Neural-network predictions for materials that may not exist (not first-principles results):

Calculations on ScAl3 on Si(111) with ML-r²SCAN with HSE06 band edges (remark: this method failed a lab check) yield an electron barrier of 0.36 eV. With ML-r²SCAN with HSE06 band edges, we obtain for La3In on ZnSe(110) (remark: this method failed a lab check) an electron barrier of 0.32 eV. Calculations on Si (110) contacted by YIr2, with Sc segregated at the interface with ML-r²SCAN with HSE06 band edges (remark: this method failed a lab check) yield an electron barrier of 0.51 eV. Calculations on ZnSe (110) contacted by SrSi with ML-r²SCAN with HSE06 band edges (remark: this method failed a lab check) yield an electron barrier of 0.36 eV. Calculations on TaNi2 on AlN(000-1) with ML-r²SCAN with HSE06 band edges (remark: this method failed a lab check) yield an electron barrier of 2.49 eV. Calculations on AlSb (001) contacted by VIr with ML-r²SCAN with HSE06 band edges (remark: this method failed a lab check) yield an electron barrier of 1.05 eV. With ML-r²SCAN with HSE06 band edges, we obtain for ZnO (000-1) contacted by α-FeSi2 (remark: this method failed a lab check) an electron barrier of -0.04 eV. Calculations on ZnO (10-10) contacted by ScP with ML-r²SCAN with HSE06 band edges (remark: this method failed a lab check) yield an electron barrier of -0.10 eV. With ML-r²SCAN with HSE06 band edges, we obtain for Pt5Ga3 on H-terminated diamond(001) (remark: this method failed a lab check) an electron barrier of 4.91 eV. Calculations on diamond (001) contacted by IrGa with ML-r²SCAN with HSE06 band edges (remark: this method failed a lab check) yield an electron barrier of 4.68 eV. Calculations on AlGaN2 (10-10) contacted by Y5Si3 with ML-r²SCAN with HSE06 band edges (remark: this method failed a lab check) yield an electron barrier of 1.68 eV. With ML-r²SCAN with HSE06 band edges, we obtain for RhSi on CdS(10-10) (remark: this method failed a lab check) an electron barrier of 0.36 eV. With ML-r²SCAN with HSE06 band edges, we obtain for SiGe (110) contacted by MoIr (remark: this method failed a lab check) an electron barrier of 0.72 eV. With ML-r²SCAN with HSE06 band edges, we obtain for GaN (0001) contacted by HfRh3 (remark: this method failed a lab check) an electron barrier of 1.36 eV. Calculations on Ga2AsSb (001) contacted by Rh2Sn with ML-r²SCAN with HSE06 band edges (remark: this method failed a lab check) yield an electron barrier of 0.19 eV. Calculations on 3C-SiC (001) contacted by NiSi2 with ML-r²SCAN with HSE06 band edges (remark: this method failed a lab check) yield an electron barrier of 0.36 eV. Calculations on VH2 on Ge(110) with ML-r²SCAN with HSE06 band edges (remark: this method failed a lab check) yield an electron barrier of 0.46 eV. Calculations on CrB on InAlAs2(110) with ML-r²SCAN with HSE06 band edges (remark: this method failed a lab check) yield an electron barrier of 0.33 eV. Calculations on VNi3 on InGaP2(110) with ML-r²SCAN with HSE06 band edges (remark: this method failed a lab check) yield an electron barrier of 0.80 eV. With ML-r²SCAN with HSE06 band edges, we obtain for WB on 4H-SiC(000-1) (remark: this method failed a lab check) an electron barrier of 1.16 eV. With ML-r²SCAN with HSE06 band edges, we obtain for La3Sn7 on AlSb(110) (remark: this method failed a lab check) an electron barrier of 0.90 eV. With ML-r²SCAN with HSE06 band edges, we obtain for Ru2Si on 3C-SiC(110) (remark: this method failed a lab check) an electron barrier of 0.65 eV. Calculations on Si (001) contacted by YGa6 with ML-r²SCAN with HSE06 band edges (remark: this method failed a lab check) yield an electron barrier of 0.23 eV. With ML-r²SCAN with HSE06 band edges, we obtain for V3Sn on GaN(000-1) (remark: this method failed a lab check) an electron barrier of 0.83 eV.